Estimates for ideal, clean interfaces

hexagonal Lu(101̄1)/orthorhombic CrB(111); ML-predicted r2SCAN+rVV10; work of separation: 3.84 J/m²
cubic LaTe(100)/tetragonal FePt(101); ML-predicted r2SCAN+rVV10; work of separation: 2 J/m²
cubic LaCd(110)/tetragonal HfH₂(112); ML-predicted r2SCAN+rVV10; work of separation: 1.96 J/m²
tetragonal WSi₂(110)/cubic Cs₂TeBr₆(111); ML-predicted r2SCAN+rVV10 (remark: this method failed a lab check: work of separation); work of separation: 1 J/m²
I41/amd YSi2(103) on R-3m Sr2NI(10-14); ML-predicted r2SCAN+rVV10 (remark: this method failed a lab check: work of separation); work of separation: 1.11 J/m²
orthorhombic BaZnOS(010)/tetragonal Cu₂CdGeTe₄(001); ML-predicted r2SCAN+rVV10; work of separation: 0.55 J/m²
tetragonal V₅Si₃(100)/cubic InSb(110); ML-predicted r2SCAN+rVV10 (remark: this method failed a lab check: work of separation); work of separation: 2.51 J/m²
P42/mnm MoO2(101) on Pnma BaBr2(001); ML-predicted r2SCAN+rVV10 (remark: this method failed a lab check: work of separation); work of separation: 0.83 J/m²
trigonal Ta₂C(101̄0)/cubic ScSe(100); ML-predicted r2SCAN+rVV10; work of separation: 2.85 J/m²
cubic TiC(100)/hexagonal TaS₂(0001); ML-predicted r2SCAN+rVV10; work of separation: 0.76 J/m²
cubic Cu(110)/orthorhombic BaCeO₃(001); ML-predicted r2SCAN+rVV10 (remark: this method failed a lab check: work of separation); work of separation: 1.55 J/m²
orthorhombic MoGe₂(001)/hexagonal NbN(101̄0); ML-predicted r2SCAN+rVV10; work of separation: 2.52 J/m²